# Predictions of a model fitted to DFT for real and hypothetical materials (not first-principles results)

YZr2Ni3InBi2 (Imm2) | ML-r²SCAN+rVV10 | Debye temperature 326 K
Ra$_3$Ca$_2$HgO$_6$ (#166) | ML-DFT-r2SCAN | electron polaron mass 1.08 m_e
ScZrAu$_2$ (#63) | ML-DFT-r2SCAN | magnetic moment 0.001 μB/atom
Zr2CoPd (Amm2) | ML-DFT-r2SCAN | highest plasma frequency 3.33 eV
Ca$_2$Y$_2$Sc$_2$ZrTiO$_{12}$ (#7) | ML-r²SCAN, of the electrons alone, at long wavelengths | birefringence 0.036
BaSrCuF$_6$ (#64) | ML-r²SCAN shifted to the HSE06 gap | refractive index at 589 nm 1.49
VMoGe (#62) | ML-DFT-r2SCAN | magnetisation 0.021 T
PuCoPd8 (I4/mmm) | ML-DFT-r2SCAN | states at Fermi level 0.89 per eV per atom
I4/mmm Ca4Sb2O(001) on P4/nmm LaCuOSe(102) | ML-r²SCAN+rVV10 with HSE06 band edges | conduction offset (film less substrate) -0.44 eV
ScNiAg$_2$SnPd$_5$ (#99) | ML-DFT-r2SCAN | elastic constant (C13) 126 GPa
La$_3$OSe$_2$ (#164) | ML-r²SCAN+rVV10 | interband ε2 (5 eV) 5.37
KCdPO$_4$ (#62) | ML-DFT-r2SCAN | hole Frohlich coupling 7.6
Ba2HfSe4 (Cmce), at 300 K | ML-DFT-r2SCAN | frequency below which heat is carried (90%) 163 cm-1
TaPd2 on Si(110), with segregated Ga | ML-r²SCAN with HSE06 band edges (remark: this method failed a lab check) | hole barrier 0.51 eV
P4/mmm MnIr(112) on F-43m YNiBi(110) | ML-r²SCAN+rVV10 | shortest distance across 2.52 Å
Sc$_3$YAg$_2$ (#26) | ML-DFT-r2SCAN | absorption of a small sphere in water (700 to 1350 nm) 6.04 μm²/μm³
Y12Si3Ru9Au5 (C2/m) | ML-DFT-r2SCAN | rms Fermi velocity 3.21 ×10⁵ m/s
Si$_{13}$H$_9$NO$_6$ (#2) | ML-r²SCAN+rVV10 shifted to the HSE06 gap | onset of direct absorption at 1 per μm 2.96 eV
Cd$_3$In$_2$Te$_6$ (#146), 300 K | ML-r²SCAN+rVV10 | isochoric heat capacity 1.15 MJ/(m³ K)
SiZn$_4$Ru (#216) | ML-DFT-r2SCAN | permittivity at 633 nm (ε2) 29.1
Sr2CaWO6 (Fm-3m), at 300 K | ML-DFT-r2SCAN | tunnelling percent of conductivity 28.6
Rh$_2$Cu$_3$Zn (#69) | ML-DFT-r2SCAN | reflectance (450 nm) 59.0 %
Ca$_6$FeGe$_3$SeO$_2$ (#115) | ML-DFT-r2SCAN | zero point energy 35.3 meV/atom
C2/m MgV2O6(001) on C2/m CuNbO3(021) | ML-r²SCAN+rVV10 | shortest distance across 1.90 Å
Pt$_2$WGe (#123) | ML-DFT-r2SCAN | absorption of a small sphere in water (400 to 700 nm) 10.3 μm²/μm³
Ti$_{24}$FeSn$_7$S$_{48}$ (#87) | ML-DFT-r2SCAN | rms Fermi velocity 1.96 ×10⁵ m/s
Mg8Ga3In2 (Cmmm) | ML-DFT-r2SCAN | highest plasma frequency 4.64 eV
Sr$_8$AuSb$_5$ (#82) | ML-r²SCAN+rVV10 | hydrostatic bulk modulus 35 GPa
Ti$_2$Ga$_2$Hf (#83) | ML-DFT-r2SCAN | elastic constant (C44) 106.8 GPa
Lu2NiFeO6 (P21/c) | ML-r²SCAN+U | states at the Fermi level 0.098 per eV per atom
Sr$_2$HfSiO$_6$ (#225) | ML-DFT-HSE06 | estimated least direct gap 5.98 eV
ScTi$_3$Mn$_4$Sn$_8$ (#7) | ML-DFT-r2SCAN | highest plasma frequency 2.70 eV